Surrogate-model predictions

With ML-r2SCAN+rVV10, we obtain for B-ended YB2(0001) with a Ce(001) overlayer (remark: this method has passed no lab check, and failed one on pairs that react) an ideal work of separation of 5.86 J/m^2. Calculations on the orthorhombic P(010)/orthorhombic Na2S5(110) interface with ML-r2SCAN+rVV10 yield an ideal work of separation of 0.18 J/m^2. With ML-r2SCAN+rVV10, we obtain for NbB(010) with a Bi(0001) overlayer (remark: this method has passed no lab check, and failed one on pairs that react) an ideal work of separation of 1.67 J/m^2. With ML-r2SCAN+rVV10, we obtain for the tetragonal TaP(001)/cubic LaSn3(100) interface an ideal work of separation of 3.49 J/m^2. With ML-r2SCAN+rVV10, we obtain for the hexagonal AlB2(10-12)/tetragonal Ti5Se4(110) interface an ideal work of separation of 1.31 J/m^2. Calculations on the rhombohedral NaYS2(10-14)/tetragonal BaSrTi2O6(110) [perovskite (100)] interface with ML-r2SCAN+rVV10 yield an ideal work of separation of 1.77 J/m^2. With ML-r2SCAN+rVV10, we obtain for the cubic NbC(100)/cubic BaMoO3(100) interface an ideal work of separation of 1.63 J/m^2. With ML-r2SCAN+rVV10, we obtain for the cubic PdCu3(100)/matlockite-type PbBrF(001) interface (remark: this method failed a lab check: work of separation) an ideal work of separation of 0.57 J/m^2. With ML-r2SCAN+rVV10, we obtain for the λ-LaBO3(011)/hexagonal K3P(0001) interface an ideal work of separation of 0.97 J/m^2. Calculations on the monoclinic Co2Al9(001)/tetragonal HgI2(001) interface with ML-r2SCAN+rVV10 (remark: this method failed a lab check: work of separation) yield an ideal work of separation of 0.93 J/m^2. With ML-r2SCAN+rVV10, we obtain for the cubic InAs(100)/rhombohedral KPrS2(10-14) interface an ideal work of separation of 0.61 J/m^2. With ML-r2SCAN+rVV10, we obtain for P63/mmc Ru(0001) on Fm-3m Co2FeGa(111) an ideal work of separation of 4.82 J/m^2. Calculations on the tetragonal SrWO4(001)/tetragonal Ba2HfS4(001) interface with ML-r2SCAN+rVV10 yield an ideal work of separation of 0.51 J/m^2. With ML-r2SCAN+rVV10, we obtain for the cubic CoSi2(111)/cubic CdTe(110) interface (remark: this method failed a lab check: work of separation) an ideal work of separation of 0.85 J/m^2. With ML-r2SCAN+rVV10, we obtain for P-4m2 AlGaAs2(100) [zincblende (110)] on Fm-3m Rb2O(111) an ideal work of separation of 0.41 J/m^2. With ML-r2SCAN+rVV10, we obtain for the orthorhombic BaTiO3(100)/P-AuBr(001) interface an ideal work of separation of 0.45 J/m^2.